Rough figures, taken from calculations and perturbed at random.

Approximate HSE06 3D migration energy barrier Em for diffusion of the Ga(Ge)-V(Ge) complex in germanium (Ge) (charge state -2, unpaired electrons: 1) (remark: The final single points moved r2SCAN's barrier by -0.14 eV, so it depends on the k-points, or on which electronic state a run finds; At the lowest form or the saddle a carrier is only weakly bound, and spreads over much of the supercell; The program warned of excitonic_instability at the lowest form or on the highest hop, so an electronic state may not be the lowest): about 0.6 eV.
The migration energy for two-dimensional diffusion in the (0 0 1) plane that approximate r²SCAN assigns to Pt migration by the interstitial mechanism in MoS2 (P63/mmc, bulk 2H, charge 0) (remark: r2SCAN's barrier changed by -0.10 eV from the smaller supercell to the larger, so it may not be converged in the cell's size) is about 1.4 eV.
If you need the 3D migration energy barrier Em for interstitial Ca diffusion in bixbyite yttrium sesquioxide (#206, charge state +2), approximate HSE06 gives 1.46 eV.
System: diffusion of the O(Se)-V(Se) complex in bulk 2H-tungsten(IV) selenide (#194, charge state 0); functional: approximate HSE06; migration energy for two-dimensional diffusion in the (0 0 1) plane: about 3.45 eV.
[approximate HSE06] The barrier to migration in the [0 0 1] direction for interstitial S diffusion in rutile tin(IV) oxide (#136, charge state +2) is 1.5 eV.
